Predictions of a model fitted to DFT for known or invented materials (not calculations).

[ML-r2SCAN+rVV10] 42.9Ta2O5-31.4HfO2-25.7SiO2 glass (mol%) (remark: a learned potential made the glass): formation energy per atom = -3.14 eV atom⁻¹
[ML-r2SCAN] hexagonal Zr (space group P6/mmm, #191), Hf as a dilute alloying solute: enthalpy of solution from the pure element = 0.09 eV